{"compound": "Al3CuRh4", "space_group": "Pmmm", "method": "ML-r2SCAN", "resistivity at 300 K [μΩ cm]": 7.1}
{"compound": "Sc2BiO2", "space_group": "I4/mmm", "system": "(100) surface", "method": "ML-r2SCAN", "work function [eV]": 3.77}
{"compound": "AlSb0.125P0.875/Al0.875Ga0.125As0.4375Sb0.5625 heterostructure, (001) orientation, at the in-plane lattice constant of InP", "method": "ML-HSE06 + SOC", "remark": "this method failed a lab check", "electron barrier from the first layer into the second [eV]": 0.69}
{"compound": "zinc(0001)/ML zirconium trisulfide", "method": "ML-r2SCAN+rVV10", "unrelaxed work of separation [J/m²]": 0.42}
{"compound": "CdSe", "space_group": "F-43m", "system": "antisite selenium on the cadmium sublattice (Se_Cd)", "method": "ML-r2SCAN+rVV10 with HSE06 band edges", "remark": "further charges may be stable", "transition level above valence band (0/-1) [eV]": 1.51}
{"compound": "NiSnCl6", "space_group": "P-4m2", "system": "(112) surface", "method": "ML-r2SCAN+U", "ionization potential [eV]": 7.75}
{"compound": "bismuth scandate/silver tantalate heterostructure, (001) orientation, at the in-plane lattice constant of KTa0.5Nb0.5O3", "method": "an ML model of a dielectric-dependent hybrid + SOC", "remark": "this method failed a lab check", "electron barrier from the first layer into the second [eV]": -0.44}
{"compound": "MgPtAsO6", "space_group": "P-31c", "method": "ML-HSE06", "predicted band gap [eV]": 0.00}
{"compound": "crystalline MoAuN2/a-ZrO2 stack", "method": "ML-r2SCAN", "remark": "a learned potential made the glass; this method failed a lab check", "effective work function [eV]": 4.32}
{"compound": "non-crystalline 71SiO2-29Y2O3 (mol%)", "method": "ML-r2SCAN with HSE06's shift", "remark": "a learned potential made the glass; this method failed a lab check", "predicted Tauc gap [eV]": 6.37}
{"compound": "a-SiO2/(Sr,Zr)Ox/a-HfO2 (Sr:Zr = 50:50 in the interlayer)", "method": "ML-r2SCAN", "remark": "a learned potential made the glass; this method failed a lab check; the HfO2 is largely crystalline", "threshold shift [V]": -0.695}
{"compound": "Ga4Pd7Sm3", "space_group": "C2/m", "method": "ML-HSE06", "remark": "4f levels left out", "predicted band gap [eV]": 0.00}
{"compound": "VMoTe", "space_group": "F-43m", "method": "ML-r2SCAN+rVV10", "bulk modulus [GPa]": 165}
{"compound": "non-crystalline Si0.7Y0.3O0.831N0.68", "method": "ML-r2SCAN with HSE06's shift", "remark": "a learned potential made the glass; this method failed a lab check", "predicted Tauc gap [eV]": 4.68}
{"compound": "Ga2C3N6", "space_group": "R-3c", "system": "gallium vacancy migration, ion charge: 3, path: the easiest", "method": "ML-r2SCAN on a learned potential's paths", "migration barrier [eV]": 1.51}
{"compound": "non-crystalline 36.5Al2O3-22.2P2O5-41.3SiO2 (mol%)", "method": "ML-r2SCAN+rVV10", "remark": "a learned potential made the glass", "formation energy [eV/atom]": -2.89}
{"compound": "BiNa2SbO4", "space_group": "P2_1/c", "system": "(20-1) facet, from the bulk band edges", "method": "ML-HSE06", "ionization potential [eV]": 5.00}
{"compound": "yttrium dodecaboride/diamond(100) stack", "method": "ML-r2SCAN with HSE06 band edges", "remark": "this method failed a lab check", "electron barrier [eV]": 4.59}
{"compound": "SnGe2S3", "space_group": "P2_1/m", "method": "ML-HSE06", "predicted band gap [eV]": 0.93}
{"compound": "RbMoS2O6", "space_group": "P63/mcm", "method": "ML-r2SCAN", "predicted band gap [eV]": 2.58}
{"compound": "non-crystalline Hf0.93Sr0.07O1.452N0.319", "method": "ML-r2SCAN+rVV10", "remark": "a learned potential made the glass", "Young's modulus [GPa]": 146}
{"compound": "aluminum(001) coating on quartz-type silica(0001)", "method": "ML-r2SCAN+rVV10 with HSE06 band edges", "electron barrier [eV]": 2.34}
{"compound": "Ga3ZnBa2", "space_group": "Cm", "method": "ML-r2SCAN", "bulk modulus [GPa]": 36.7}
{"compound": "Sn4In2Mg5", "space_group": "P2/m", "method": "ML-r2SCAN", "predicted band gap [eV]": 0.00}
{"compound": "SnLa2O2", "space_group": "I4/mmm", "method": "ML-r2SCAN", "predicted band gap [eV]": 0.00}
{"compound": "cubic magnesium scandium sulfide (110) on a rhombohedral tellurium trioxide (11-20) substrate", "method": "ML-r2SCAN+rVV10 with HSE06 band edges", "valence offset (film less substrate) [eV]": 2.54}
{"compound": "monolayer PtSe2 on VN(100)", "method": "ML-r2SCAN+rVV10", "unrelaxed work of separation [J/m²]": 0.81}
{"compound": "rhodium ditelluride/ML indium monoselenide", "method": "ML-r2SCAN+rVV10 with HSE06 band edges", "remark": "this method failed a lab check", "electron barrier [eV]": 0.86}
{"compound": "non-crystalline 40Ga2O3-20In2O3-40ZnO (mol%)", "method": "ML-r2SCAN+rVV10", "remark": "a learned potential made the glass", "density [g/cm³]": 5.76}
{"compound": "lead hafnate/Pb0.5Ba0.5TiO3 heterostructure, (001) orientation, at the in-plane lattice constant of K0.5Ag0.5Nb0.75Sb0.25O3", "method": "an ML model of a dielectric-dependent hybrid + SOC", "remark": "this method failed a lab check", "hole barrier from the first layer into the second [eV]": -0.05}
{"compound": "CuSi3 on amorphous ZrO2", "method": "ML-r2SCAN", "remark": "a learned potential made the glass; this method failed a lab check", "effective work function [eV]": 3.87}
{"compound": "non-crystalline Ge22Si6Te64Se8", "method": "ML-HSE06", "remark": "a learned potential made the glass", "predicted gap without tail states [eV]": 1.38}